Properties predicted by machine learning for real and hypothetical materials.

Q: What does ML-r2SCAN+rVV10 give for Mg3Cd12HgS16 (I-42m)?
A: The bulk modulus K is 61 GPa.

Task: estimate the ML-DFT (r2SCAN) result for NiPd20Ru4O3 (P-6).
Answer: bulk modulus K 189 GPa